{"formula": "Zn5SeS4", "sg": "I-4m2", "case": "V on Zn's site", "xc": "ML-r2SCAN with HSE06 band edges", "remark": "further charges may be stable", "transition level ε(+/0) measured from the VBM [eV]": 1.69}
{"formula": "Ba2MgSi2O7", "sg": "C2/c", "case": "N on O's site", "xc": "ML-DD-RSH-CAM", "remark": "further charges may be stable", "transition level ε(+/0) measured from the VBM [eV]": 2.23}
{"formula": "chalcopyrite MgSiSb2", "case": "native Sb interstitial (Sb_i)", "xc": "ML-r2SCAN with HSE06 band edges", "remark": "further charges may be stable", "transition level ε(+/0) measured from the VBM [eV]": 0.56}
{"formula": "Ba6SnNb4O18", "sg": "R-3m", "case": "interstitial H", "xc": "ML-hybrid DFT (HSE06)", "remark": "further charges may be stable", "transition level ε(+/0) measured from the VBM [eV]": 4.02}
{"formula": "YGa2N3", "sg": "No. 164", "case": "Ge at the Y position (Ge_Y)", "xc": "ML-hybrid DFT (HSE06)", "remark": "further charges may be stable", "transition level ε(+/0) measured from the VBM [eV]": 2.12}
{"formula": "Ga3ScO6", "sg": "R-3", "case": "interstitial O", "xc": "ML-hybrid DFT (HSE06)", "remark": "further charges may be stable", "transition level ε(+/0) measured from the VBM [eV]": 1.29}
{"formula": "ordered InAs0.75P0.25", "sg": "No. 215", "case": "Se at the As position (Se_As)", "xc": "ML-r2SCAN+rVV10 with HSE06 band edges", "remark": "further charges may be stable", "transition level ε(+/0) measured from the VBM [eV]": 0.68}
{"formula": "andalusite (Al2SiO5)", "case": "native O interstitial (O_i)", "xc": "ML-r2SCAN with HSE06 band edges", "remark": "further charges may be stable", "transition level ε(+/0) measured from the VBM [eV]": 1.30}
{"formula": "Cu2CdSiTe4", "sg": "I-42m", "case": "Mg on Cu's site", "xc": "ML-DD-RSH-CAM", "remark": "further charges may be stable", "transition level ε(+/0) measured from the VBM [eV]": 1.47}
{"formula": "Y3ScO6", "sg": "No. 206", "case": "Al at the Sc position (Al_Sc)", "xc": "ML-r2SCAN with HSE06 band edges", "remark": "further charges may be stable", "transition level ε(+/0) measured from the VBM [eV]": 0.89}
{"formula": "Ba2SiO4", "sg": "Pnma", "case": "Pd on Si's site", "xc": "ML-r2SCAN with HSE06 band edges", "remark": "further charges may be stable", "transition level ε(+/0) measured from the VBM [eV]": 1.80}
{"formula": "CdSiAsP", "sg": "Cc", "case": "N on As's site", "xc": "ML-hybrid DFT (HSE06)", "remark": "further charges may be stable", "transition level ε(+/0) measured from the VBM [eV]": 0.01}
{"formula": "Cu2CdSnTe4", "sg": "No. 121", "case": "Ni at the Cu position (Ni_Cu)", "xc": "ML-r2SCAN+rVV10 with HSE06 band edges", "remark": "further charges may be stable", "transition level ε(+/0) measured from the VBM [eV]": 0.27}
{"formula": "FeAs4", "sg": "No. 20", "case": "Se at the As position (Se_As)", "xc": "ML-hybrid DFT (HSE06)", "remark": "further charges may be stable", "transition level ε(+/0) measured from the VBM [eV]": 1.34}
{"formula": "Au2ZnGeSe2S2", "sg": "No. 5", "case": "P at the Ge position (P_Ge)", "xc": "ML-hybrid DFT (HSE06)", "remark": "further charges may be stable", "transition level ε(+/0) measured from the VBM [eV]": 1.20}
{"formula": "Sc2Se3", "sg": "C2/m", "case": "Fe on Sc's site", "xc": "ML-hybrid DFT (HSE06)", "remark": "further charges may be stable", "transition level ε(+/0) measured from the VBM [eV]": 0.01}
{"formula": "Zn3TeS2", "sg": "No. 9", "case": "Rh at the Zn position (Rh_Zn)", "xc": "ML-r2SCAN with HSE06 band edges", "remark": "further charges may be stable", "transition level ε(+/0) measured from the VBM [eV]": 0.51}
{"formula": "TlMnIO6", "sg": "No. 149", "case": "Cl at the O position (Cl_O)", "xc": "ML-hybrid DFT (HSE06)", "remark": "further charges may be stable", "transition level ε(+/0) measured from the VBM [eV]": 1.63}
{"formula": "Rb2PtCl6", "sg": "Fm-3m", "case": "Ba on Rb's site", "xc": "ML-r2SCAN+rVV10 with HSE06 band edges", "remark": "further charges may be stable", "transition level ε(+/0) measured from the VBM [eV]": 2.20}
{"formula": "Fe2ZnO3", "sg": "No. 164", "case": "N at the O position (N_O)", "xc": "ML-hybrid DFT (HSE06)", "remark": "further charges may be stable", "transition level ε(+/0) measured from the VBM [eV]": 0.27}
{"formula": "Li6ZnO4", "sg": "No. 63", "case": "Zn vacancy (V_Zn)", "xc": "ML-hybrid DFT (HSE06)", "remark": "further charges may be stable", "transition level ε(+/0) measured from the VBM [eV]": 0.61}
{"formula": "BiIn3Te6", "sg": "No. 2", "case": "Ge at the In position (Ge_In)", "xc": "ML-hybrid DFT (HSE06)", "remark": "further charges may be stable", "transition level ε(+/0) measured from the VBM [eV]": 0.75}
{"formula": "Fe9Ga7O24", "sg": "P1", "case": "La on Ga's site", "xc": "ML-hybrid DFT (HSE06)", "remark": "further charges may be stable", "transition level ε(+/0) measured from the VBM [eV]": 0.56}
{"formula": "Rb2(N3)I", "sg": "No. 127", "case": "native N interstitial (N_i)", "xc": "ML-hybrid DFT (HSE06)", "remark": "further charges may be stable", "transition level ε(+/0) measured from the VBM [eV]": 1.54}
{"formula": "Au3SnP7", "sg": "No. 11", "case": "Se at the P position (Se_P)", "xc": "ML-r2SCAN with HSE06 band edges", "remark": "further charges may be stable", "transition level ε(+/0) measured from the VBM [eV]": 0.46}
{"formula": "CuInSe2", "sg": "Pna21", "case": "interstitial Se", "xc": "ML-r2SCAN+rVV10 with HSE06 band edges", "remark": "further charges may be stable", "transition level ε(+/0) measured from the VBM [eV]": 0.20}
{"formula": "BaCaO2", "sg": "Pnma", "case": "Cl on O's site", "xc": "ML-hybrid DFT (HSE06)", "remark": "further charges may be stable", "transition level ε(+/0) measured from the VBM [eV]": 4.28}
{"formula": "ordered SrSn3.5Ge3.5N10", "sg": "No. 162", "case": "Tb at the Sr position (Tb_Sr)", "xc": "ML-r2SCAN with HSE06 band edges", "remark": "further charges may be stable; 4f levels left out", "transition level ε(+/0) measured from the VBM [eV]": 2.62}
{"formula": "KIn3Au4Se8", "sg": "No. 62", "case": "In-on-Au antisite defect (In_Au)", "xc": "ML-r2SCAN+rVV10 with HSE06 band edges", "remark": "further charges may be stable", "transition level ε(+/0) measured from the VBM [eV]": 0.77}
{"formula": "Na3Mn2US6", "sg": "No. 12", "case": "native U interstitial (U_i)", "xc": "ML-DD-RSH-CAM", "remark": "further charges may be stable", "transition level ε(+/0) measured from the VBM [eV]": 2.29}
{"formula": "Sr2Bi2O5", "sg": "No. 11", "case": "Cl at the O position (Cl_O)", "xc": "ML-hybrid DFT (HSE06)", "remark": "further charges may be stable", "transition level ε(+/0) measured from the VBM [eV]": 2.76}
{"formula": "ordered AgIn0.5Ga0.5O2", "sg": "No. 164", "case": "Si at the Ga position (Si_Ga)", "xc": "ML-hybrid DFT (HSE06)", "remark": "further charges may be stable", "transition level ε(+/0) measured from the VBM [eV]": 1.69}